Predictions of a model fitted to DFT for materials that may not exist (not first-principles results)

compound; theory; remark; Young's modulus [GPa]
amorphous Ga0.1Ge0.45Se0.45; ML-r2SCAN+rVV10; a learned potential made the glass; 39.9
amorphous Ni92Al8 oxide; ML-r2SCAN+rVV10; a learned potential made the glass; 108
amorphous Si0.45Y0.35Al0.2O1.725; ML-r2SCAN+rVV10; a learned potential made the glass; 95
amorphous Se66Ta34; ML-r²SCAN; "a learned potential made the glass; the modulus is about 15% above a fully relaxed glass's"; 44.6
amorphous Nb0.63Zr0.27Ta0.1; ML-r²SCAN; "a learned potential made the glass; the modulus is about 15% above a fully relaxed glass's"; 83
amorphous LaZrOxNy (La:Zr = 65:35, O:N = 72:28); ML-r2SCAN+rVV10; a learned potential made the glass; 88
amorphous Fe82B18 oxide; ML-r2SCAN+rVV10; a learned potential made the glass; 89
amorphous Y95Sr5 oxide; ML-r2SCAN+rVV10; a learned potential made the glass; 106
amorphous Al0.9Ca0.1O1.45; ML-r2SCAN+rVV10; a learned potential made the glass; 142
amorphous AlSiGeOxNy (Al:Si:Ge = 74:20:6, O:N = 74:26); ML-r2SCAN+rVV10; a learned potential made the glass; 165
amorphous Zr0.89Si0.06Al0.05O1.975; ML-r2SCAN+rVV10; a learned potential made the glass; 137
amorphous B0.81Ta0.19O1.69; ML-r2SCAN+rVV10; a learned potential made the glass; 45.0
amorphous Co0.74Zr0.14Fe0.07C0.05; ML-r²SCAN; "a learned potential made the glass; the modulus is about 15% above a fully relaxed glass's"; 141
amorphous Ge0.08Si0.26Te0.66; ML-r2SCAN+rVV10; a learned potential made the glass; 17.5
amorphous Si-H (23 at.% H, balance Si, 2.656 g/cm3); ML-r2SCAN+rVV10; a learned potential made the glass; 135
amorphous Zr0.46Nb0.32Y0.22O2.05; ML-r2SCAN+rVV10; a learned potential made the glass; 115
amorphous Hf0.79Al0.14Ta0.07O1.965; ML-r2SCAN+rVV10; a learned potential made the glass; 149
amorphous Co0.05Si0.83F0.12 (2.285 g/cm3); ML-r2SCAN+rVV10; a learned potential made the glass; 108
amorphous Co0.51W0.17B0.32; ML-r²SCAN; "a learned potential made the glass; the modulus is about 15% above a fully relaxed glass's"; 231
amorphous Si57Ni22La21 oxynitride with 35% N; ML-r2SCAN+rVV10; a learned potential made the glass; 106
amorphous Ni0.58Ta0.15Fe0.05S0.22; ML-r²SCAN; "a learned potential made the glass; the modulus is about 15% above a fully relaxed glass's"; 112
amorphous Ni0.87La0.13; ML-r²SCAN; "a learned potential made the glass; the modulus is about 15% above a fully relaxed glass's"; 93
amorphous Si0.51Hf0.49O2; ML-r2SCAN+rVV10; a learned potential made the glass; 89
amorphous Ga0.59S0.41; ML-r2SCAN+rVV10; a learned potential made the glass; 66